Compound; Space group; System; Functional; Remark; ε(0/-) − E_v [eV]
C18H20CuN2O4; P-1, no. 2; aluminum-for-carbon substitution (AlC); ML-r2SCAN with HSE06 band edges; further charges may be stable; 2.4
PbSbO2I; Cmcm; interstitial O; ML-r2SCAN with HSE06 band edges; further charges may be stable; 1.2
BaO2; C2/c, no. 15; oxygen vacancy (VO); ML-r2SCAN with HSE06 band edges; further charges may be stable; 2.3
Rb7Au5O2; Immm, no. 71; gold vacancy (VAu); ML-r2SCAN with HSE06 band edges; further charges may be stable; 1.1
scotlandite (PbSO3); -; lead vacancy (VPb); ML-r2SCAN with HSE06 band edges; further charges may be stable; 0.7
Rb2MgZn2S4; C2/m, no. 12; sulfur vacancy (VS); ML-HSE06; further charges may be stable; 3.3
(H3O)LiSO4; Pna21; N on O's site; ML-r2SCAN with HSE06 band edges; further charges may be stable; 2.2
stannite Cu2BeSnS4; -; fluorine-for-sulfur substitution (FS); ML-DD-RSH-CAM; further charges may be stable; 1.1
Ag2W2O7; P-1; Zn on O's site; ML-r2SCAN with HSE06 band edges; further charges may be stable; 2.2
Sr5Ta4O15; P-3m1, no. 164; potassium-for-strontium substitution (KSr); ML-r2SCAN with HSE06 band edges; further charges may be stable; 0.9
KPO3NH3; P63, no. 173; potassium vacancy (VK); ML-r2SCAN with HSE06 band edges; further charges may be stable; 1.8
post-aragonite BaCO3; -; rubidium-for-barium substitution (RbBa); ML-r2SCAN with HSE06 band edges; further charges may be stable; 1.3
GdBiV6O18; P1, no. 1; nitrogen-for-oxygen substitution (N_O); ML-HSE06; further charges may be stable; 1.7
CsNdS2; P63/mmc, no. 194; carbon-for-sulfur substitution (CS); ML-HSE06; "further charges may be stable; 4f levels left out"; 2.0
Cu2MgSnS4; I-42m; Al on Sn's site; ML-r2SCAN with HSE06 band edges; further charges may be stable; 0.1
Fr5PaO5; C2/m; F on O's site; ML-r2SCAN with HSE06 band edges; further charges may be stable; 2.9
Gd3MoH9S11; R3m, no. 160; antimony-for-molybdenum substitution (SbMo); ML-DD-RSH-CAM; further charges may be stable; 1.7
BaCuScTe2Se; Cmcm, no. 63; magnesium-for-scandium substitution (MgSc); ML-r2SCAN+rVV10 with HSE06 band edges; further charges may be stable; 0.0
MgAs4; P41212, no. 92; silicon-for-arsenic substitution (SiAs); ML-HSE06; further charges may be stable; 0.2
BaGa2Ge2O8; P21/c; K on Ba's site; ML-DD-RSH-CAM; further charges may be stable; 2.6
Sr3Zr2O7; I4/mmm, no. 139; zirconium-on-strontium antisite (ZrSr); ML-HSE06; further charges may be stable; 4.7
CdS; P3221, no. 154; lithium-for-cadmium substitution (LiCd); ML-r2SCAN+rVV10 with HSE06 band edges; further charges may be stable; 0.4
Y2SiO5; P21/c, no. 14; magnesium-for-yttrium substitution (MgY); ML-r2SCAN with HSE06 band edges; further charges may be stable; 1.4
Y3ScO6; Ia-3, no. 206; silicon-for-yttrium substitution (SiY); ML-r2SCAN with HSE06 band edges; further charges may be stable; 4.8
SrLaO2(O2); Cm, no. 8; lithium-for-lanthanum substitution (LiLa); ML-DD-RSH-CAM; further charges may be stable; 1.8
MgV2O6; Pbcn, no. 60; silicon-for-vanadium substitution (Si_V); ML-r2SCAN with HSE06 band edges; further charges may be stable; 1.5
CuBeGaSe3; Cm, no. 8; nitrogen-for-selenium substitution (NSe); ML-HSE06; further charges may be stable; 0.0
Nb2S9; P-1, no. 2; phosphorus-for-sulfur substitution (PS); ML-HSE06; further charges may be stable; 0.8
Ag3HfF7; Cm; Cr on Hf's site; ML-r2SCAN with HSE06 band edges; further charges may be stable; 2.1
Cd2SnSiP4; I-4, no. 82; lithium-for-cadmium substitution (LiCd); ML-r2SCAN with HSE06 band edges; further charges may be stable; 0.0
TbSF; P4/nmm, no. 129; vanadium-for-terbium substitution; ML-HSE06; "further charges may be stable; 4f levels left out"; 1.4
KAg2PS4; I-42m, no. 121; nitrogen-for-sulfur substitution (NS); ML-r2SCAN with HSE06 band edges; further charges may be stable; 0.3